Output of a DFT surrogate for possibly hypothetical materials (not simulated directly)

Calculations on tetragonal Li₆Zn₅SnSb₄ in I-4, no. 82 with ML-r²SCAN+rVV10 yield a static dielectric constant ε_0 of 21.

With ML-PBEsol+U, we obtain for KMnO4 in Pnma a static dielectric constant ε_0 of 6.3.

With ML-r²SCAN and r²SCAN+rVV10, we obtain for hexagonal Mg₂BN₂F in P-6m2, no. 187 a static dielectric constant ε_0 of 7.

With ML-r2SCAN, we obtain for rhombohedral Si₂B₇P₇ in R3m, no. 160 a static dielectric constant ε_0 of 10.

Calculations on tetragonal Ac₅Cu₅Te₄Se₆ in P4/ncc, no. 130 with ML-r²SCAN and r²SCAN+rVV10 yield a static dielectric constant ε_0 of 18.

Calculations on trigonal manganese ferrocyanide in P-31m, no. 162 with ML-r2SCAN yield a static dielectric constant ε_0 of 7.

With ML-r2SCAN, we obtain for orthorhombic bismuth phosphate in Cmcm, no. 63 a static dielectric constant ε_0 of 31.

Calculations on Lu6Al12CdCu2O30 in P21/c with ML-r²SCAN and HSE06 yield a static dielectric constant ε_0 of 13.

With ML-r²SCAN, with HSE06's ε∞, we obtain for monoclinic YTcO₄ in P2₁/c, no. 14 a static dielectric constant ε_0 of 28.

Calculations on rhombohedral Li₂Mg₃Ge₂Te₆ in R-3m, no. 166 with ML-r²SCAN+rVV10 yield a static dielectric constant ε_0 of 98.

Calculations on orthorhombic TlAlO₂ in Pna2₁, no. 33 with ML-r2SCAN yield a static dielectric constant ε_0 of 19.

With ML-r2SCAN, we obtain for rhombohedral ZnAlPS in R3m, no. 160 a static dielectric constant ε_0 of 9.